V13Si2 in P-1, (113) surface / ML-r²SCAN / work function φ: 4.44 eV
TiRu in Pmma, (100) surface / ML-r²SCAN / work function φ: 4.49 eV
Ni5Se in C2/m, (20-3) surface / ML-r²SCAN / work function φ: 4.63 eV
Pd8Pb in I4/mmm, (301) surface / ML-r²SCAN / work function φ: 4.96 eV
RuIrO5 in Pmn2_1, (010) surface / ML-r2SCAN+rVV10 / work function φ: 6.95 eV
Pa8BeB7Rh24 in R-3m, (0001) surface / ML-r²SCAN / work function φ: 4.11 eV
NaAg3O4 in P-1, (110) surface / ML-r²SCAN / work function φ: 5.12 eV
WLu2C in P4/nmm, (103) surface / ML-r²SCAN / work function φ: 3.47 eV
NbOsGa in Pnma, (011) surface / ML-r²SCAN / work function φ: 4.36 eV
FeNbTe in F-43m, (100) surface / ML-r²SCAN / work function φ: 3.71 eV
Tb4GeSi3 in Pmm2, (010) surface / ML-r²SCAN / work function φ: 2.65 eV
Ti5N2 in Pbcn, (010) surface / ML-r²SCAN / work function φ: 3.26 eV